V₃Ga₃Mo₂F₂₆ [Cc, monoclinic]
functional: ML-r²SCAN+U shifted to the HSE06 gap
refractive index at 589 nm (along c): 1.56

Mg₄SnTiO₈ [C2/m, monoclinic]
functional: ML-DFT (r2SCAN)
predicted least direct gap: 3.61 eV